Surrogate-model predictions for materials that may not exist (not first-principles results).

At the ML-r²SCAN level, Cu₂HPSe₅ (No. 216) (remark: without LO-TO splitting) shows a maximum zone-center phonon frequency (no LO-TO splitting) of 1407 1/cm. According to ML-r²SCAN, Ba₂CeHf₅O₁₈Ra₄ (No. 12) (remark: without LO-TO splitting) has a maximum zone-center phonon frequency (no LO-TO splitting) of 780 1/cm. At the ML-r²SCAN level, K₃O₈TmV₂ (No. 164) (remark: without LO-TO splitting) shows a maximum zone-center phonon frequency (no LO-TO splitting) of 970 1/cm. According to ML-r2SCAN+rVV10, RbCrP2Se6S (C2) (remark: without LO-TO splitting) has a maximum zone-center phonon frequency (no LO-TO splitting) of 525 1/cm.